Predictions of a model fitted to DFT for possibly hypothetical materials (not simulated directly).

Calculations on dilute substitutional nitrogen (NC) in C (No. 194) with ML-r2SCAN+rVV10 yield a heat of solution with respect to the pure elemental solute of 1.02 eV.
Calculations on K0.5Na0.5NbO3/Ba0.5Pb0.5ZrO3 on K0.5Ag0.5TaO3(001) with an ML model of a dielectric-dependent hybrid + SOC (remark: this method failed a lab check) yield a conduction band lineup (Ba0.5Pb0.5ZrO3 measured from K0.5Na0.5NbO3) of 1.66 eV.
Calculations on ReB2 on diamond(111) with ML-r2SCAN yield an interfacial energy of 4.34 J/m².
Calculations on the interface of La0.5Bi0.5AlO3 with Y0.5Bi0.5GaO3 on LaAlO3(001) with an ML model of a dielectric-dependent hybrid + SOC (remark: this method failed a lab check) yield a conduction band lineup (Y0.5Bi0.5GaO3 measured from La0.5Bi0.5AlO3) of 0.73 eV.
Calculations on ZnSe(110) on a SrCuAs(0001) substrate, fit 2 with ML-r2SCAN+rVV10 (remark: this method failed a lab check) yield a separation work of 0.76 J/m².
With ML-r2SCAN+rVV10, we obtain for LaAgSb2O5 (No. 7) an estimated bandgap energy of 1.49 eV.
Calculations on LiGeSbF6 (No. 1) with ML-r2SCAN+rVV10 yield a ΔHf of -2.55 eV per atom.
Calculations on interstitial As in FeBiAs2O8 (I41/a) (in the growth that favours it most) with ML-r2SCAN with HSE06 band edges (remark: further charges may be stable) yield a formation energy for EF in the middle of the band gap of 2.82 eV.
With ML-HSE06 + SOC, we obtain for AlAs0.5625P0.4375/GaP on InP(110) (remark: this method failed a lab check) a conduction band lineup (GaP measured from AlAs0.5625P0.4375) of -0.23 eV.
Calculations on non-crystalline Fe54B38Si8 with ML-r2SCAN (remark: a learned potential made the glass) yield a mass density ρm of 6.59 g cm⁻³.
With ML-r2SCAN, we obtain for a neutral calcium monovacancy (VCa) in CaPd4ZnSn2 (No. 166) (at the Ca-rich extreme) an E_f of 2.68 eV.
Calculations on Na3PaF8 (No. 139) with ML-r2SCAN yield a high-frequency dielectric constant of 2.17.
Calculations on Ru alloyed with H (T = 450 K) with ML-r2SCAN yield a grain-boundary segregation free energy ΔG_seg of -0.52 eV.
Calculations on Ca2Zr3O8 (No. 12) with ML-r2SCAN+U yield an orientation-averaged linear expansion coefficient α(300 K) of 7.8 ppm/K.
With ML-G0W0 with spin-orbit coupling, we obtain for Ba3Au3InO6 (No. 166) an estimated bandgap energy of 2.95 eV.
Calculations on Hg0.6875Cd0.3125S0.6875Se0.3125/In0.8125Ga0.1875As0.5Sb0.5 on InAs(001) with ML-HSE06 + SOC (remark: this method failed a lab check) yield a valence band lineup (Hg0.6875Cd0.3125S0.6875Se0.3125 measured from In0.8125Ga0.1875As0.5Sb0.5) of -0.89 eV.
Calculations on non-crystalline La2O3-Ta2O5-TeO2-Sc2O3 (31.4 mol% Ta2O5, 9.5 mol% TeO2 and 3.8 mol% Sc2O3, balance La2O3) with ML-r2SCAN+rVV10 (remark: a learned potential made the glass) yield an elastic modulus (E) of 83 GPa.
With ML-r2SCAN, we obtain for the (10-14) surface of Li2BeF4 (R-3) (from the bulk band edges) a valence band maximum below the vacuum level of 9.44 eV.
Calculations on the Hf(0001)–ThO2(110) (fluorite structure) interface with ML-r2SCAN+rVV10 with HSE06 band edges yield a barrier height ΦBn of 1.78 eV.
With ML-r2SCAN on a learned potential's paths, we obtain for cesium vacancy (V_{Cs}) diffusion in ordered Cs0.5Na0.5F (No. 129) (ion charge: 3, path: the easiest) an Em of 0.55 eV.
With ML-r2SCAN, we obtain for a neutral zinc monovacancy (VZn) in CaZn3Al2 (No. 63) (at the Zn-rich extreme) an E_f of 0.51 eV.
With ML-r2SCAN, we obtain for MnAlGaFe4Ge (No. 11) (remark: without LO-TO splitting) a top zone-centre optical mode of 319 cm⁻¹.
Calculations on BaCd4Te4S (No. 198) with ML-r2SCAN+rVV10 yield a ΔHf of -0.85 eV per atom.
With ML-r2SCAN+rVV10, we obtain for Cu3Au(111) on ScB2(10−11) (aluminium diboride structure) (remark: this method failed a lab check) an ideal work of separation (W_sep) of 2.89 J/m².
With ML-HSE06, we obtain for an oxygen self-interstitial (O_{i}) in Ca2GeO4 (No. 36) (remark: further charges may be stable) a (-/0) level relative to the valence band maximum of 2.66 eV.
Calculations on the interface of Si0.46875Ge0.53125 with Co on Si0.5625Ge0.4375(110) with ML-HSE06 + SOC (remark: this method failed a lab check) yield a valence band lineup (Si0.46875Ge0.53125 measured from Co) of 0.51 eV.
With ML-r2SCAN, we obtain for ordered Y3AlZn2Si1.5Ge0.5N8 (No. 9) (at 300 kelvin) a lattice thermal conductivity κl in the absence of isotopic disorder of 3.17 W/m-K.
Calculations on Ir alloyed with Tl (T = 550 K) with ML-r2SCAN yield a grain-boundary segregation free energy ΔG_seg of -1.15 eV.
Calculations on the (0001) surface of ZnBi4S8 (P63mc) with ML-RPBE yield a DFT (RPBE) adsorption energy for H* of -0.13 eV.
Calculations on monolayer α-In2Se3 (tetrahedral In down) on Sn(101) with ML-r2SCAN+rVV10 with HSE06 band edges (remark: this method failed a lab check) yield a barrier height ΦBn of 0.32 eV.
Calculations on Ti3W deposited on a-ZrO2 with ML-r2SCAN (remark: a learned potential made the glass; this method failed a lab check) yield an EWF of 3.76 eV.
With ML-r2SCAN+rVV10 with HSE06 band edges, we obtain for VN(100)/In6S7(001) (remark: this method failed a lab check) a barrier height ΦBn of -0.07 eV.